Approximate values from a learned model (not calculations)

[ML-r2SCAN] a-SiO2/a-HfO2 interface with Nb–V oxide interlayer (cation ratio 75:25) (remark: a learned potential made the glass; this method failed a lab check; the HfO2 is largely crystalline): change in threshold voltage = -0.276 V
[ML-r2SCAN] amorphous SiO2/HfO2 with a dipole layer of Nb oxide (remark: a learned potential made the glass; this method failed a lab check; the HfO2 is largely crystalline): change in threshold voltage = -0.238 V